Surrogate-model predictions

α-V3S(100)/hexagonal Ru(0001) interface
functional: estimated r2SCAN+rVV10
work of separation: 4.34 J/m2

cubic BaSnO3(100)/rock-salt LiH(100) interface
functional: estimated r2SCAN+rVV10
work of separation: 1.62 J/m2

P21/c Co2Al9(001) on Pnnm CaCl2(100)
functional: estimated r2SCAN+rVV10
remark: this method failed a lab check: work of separation
work of separation: 0.42 J/m2

tetragonal AgGaSe2(101)/cubic SrS(100) interface
functional: estimated r2SCAN+rVV10
work of separation: 0.46 J/m2

tetragonal Zr5Te4(110)/cubic CoGa(110) interface
functional: estimated r2SCAN+rVV10
work of separation: 1.46 J/m2

trigonal PtSe2(0001)/cubic YPd3(111) interface
functional: estimated r2SCAN+rVV10
work of separation: 1.55 J/m2

β-Ta2N(11-2-1)/tetragonal HfSiS(001) interface
functional: estimated r2SCAN+rVV10
work of separation: 1.63 J/m2

orthorhombic GaO2H(100)/monoclinic Ga4GeO8(001) interface
functional: estimated r2SCAN+rVV10
work of separation: 0.95 J/m2